Estimates, from a fitted model

# ML-estimated Debye temperature [kelvin]; ML-estimated thermal expansion coefficient [10⁻⁶/K]; ML-estimated enthalpy of formation [eV/atom]
Ba0.89Ir4As0.12P11.88: 395 7.0 -0.75
Hf$_{2.32}$Ni$_2$Sn$_{0.68}$: 298 9.4 -0.57
Bi2CuAu: 125 17.4 0.00
MnCr$_{1.92}$Ge$_{0.08}$As$_2$ [I4/mmm, #139]: 310 16.8 -0.29
TiCr2Si3Pb3O14: 386 8.3 -2.48
TaNiS3: 264 12.1 -0.90
SrGeOs: 227 12.6 -0.36
PbCuO2.86Br0.14: 267 12.3 -0.91